Surrogate-model predictions for materials that may not exist

We ran ML-GGA-PBEsol on Zr6Nb2C (space group P21/c) and found that its shear modulus μ is 40.4 GPa.

We ran ML-r²SCAN on Sn4O2NF (space group I-4) and found that its shear modulus μ is 13.6 GPa.

We ran ML-r²SCAN on La2Ni16Ga (space group R3m) and found that its bulk modulus is 159 GPa.

We ran ML-HSE on a fluorine-on-sulfur substitution (F_S) in RaCuNbS4 (space group I-4) (remark: further charges may be stable) and found that its ε(+/0) − E_v is 1.68 eV.

We ran ML-r²SCAN on In2O3-SnO2-Ga2O3 glass (27.4 mol% In2O3 and 20.7 mol% Ga2O3, balance SnO2) (remark: a learned potential made the glass) and found that its total dielectric constant (electronic + ionic) is 14.6.

We ran an ML model of the study of adsorption in HSE06 (starting from r2SCAN's structures) on LaMn14Co7Te2Pd13(0 0 1) surface (space group P-421m) and found that its hybrid-DFT (HSE06) adsorption energy for *F is -1.14 eV.

We ran ML-r2SCAN+rVV10 on the (100) surface of La3Zn5Ni2Pt4 (space group Immm) and found that its surface energy per unit area is 1.37 J/m2.

When UO2Cl2 (uranyl dichloride) (space group R-3m) is calculated with ML-r2SCAN+rVV10 (remark: without LO-TO splitting), the highest optical phonon frequency at Γ is 849 cm-1.

We ran ML-r²SCAN on a Ni4B3/O-terminated diamond(001) Schottky junction and found that its interface energy is -1.10 J/m2.

We ran ML-r²SCAN on the (170) surface of GaZrCuSi4 (space group Cmcm) and found that its surface energy per unit area is 1.27 J/m2.

We ran ML-r2SCAN with HSE06 band edges on F vacancy in BaCa2GaO4F (space group I4/mcm) (remark: further charges may be stable) and found that its ε(0/-) − E_v is 5.06 eV.

When Na2YPuS4 (space group P2/m) is calculated with ML-HSE, the predicted bandgap energy is 2.24 eV.